Calculated results with some random noise added

crystal  symmetry  system  functional  remark  result
baddeleyite-type HfO2  -  complex of N on the O sublattice and an empty O lattice site at nearest-neighbour separation  approximate HSE06  -  complex binding energy for total charge -2 -0.18 eV
SnO2  -  mobile interstitial Hf [+4], rutile  approximate HSE06  -  migration barrier (along [0 0 1]) 1.39 eV
zinc-blende GaAs  F-43m  Ga on the As sublattice next to an empty As lattice site  approximate HSE06  Ga_As–v_As can rearrange into a lower defect; v_As can rearrange into a lower defect  defect-pair binding energy for Ga_As(-2) + v_As(+1) → Ga_As–v_As(-1) 1.19 eV
alpha-SnO  -  nearest-neighbour pair of substitutional F on the O site and the V_O defect  approximate HSE06  -  binding energy, neutral complex from neutral partners -0.28 eV
θ-Al2O3  -  Hf on Al's site next to Hf on Al's site  approximate HSE06  -  binding energy associated with Hf_Al(0) + Hf_Al(0) → Hf_Al–Hf_Al(0) 1.2 eV
wurtzite ZnO  -  Ga on Zn's site next to Mg on Zn's site  approximate HSE06  -  binding energy, neutral complex from neutral partners 0.25 eV
4H-SiC  -  substitutional Al on the Si site and C at a site normally held by Si side by side  approximate HSE06  -  binding energy for all-neutral constituents -0.04 eV
silicon  -  Ge_Si + V_Si complex [0]  approximate HSE06  -  energy barrier for diffusion (excluding formation) (in all three dimensions) 0.31 eV
wurtzite GaN  P63mc  nearest-neighbor pair of substitutional Mg on the Ga sublattice and substitutional Fe on the Ga sublattice  approximate HSE06  -  transition level above valence band (0/-1) 0.95 eV
HfZrO4  Pc  empty O lattice site next to substitutional Y on the Hf site, an ordered alloy  approximate HSE06  -  thermodynamic charge transition level (-1/-3) from the valence band 5.21 eV
HfSiO4  I41/amd  nearest-neighbour pair of the P-on-Si substitution and one F atom in place of a host O atom  approximate HSE06  -  stabilization energy of the pair in F_O(+1) + P_Si(+1) → F_O–P_Si(+2) -1.05 eV
monoclinic ZrO2  -  Mg_Zr-Si_Zr complex  approximate HSE06  -  binding energy for Mg_Zr(-2) + Si_Zr(0) → Mg_Zr–Si_Zr(-2) 0.39 eV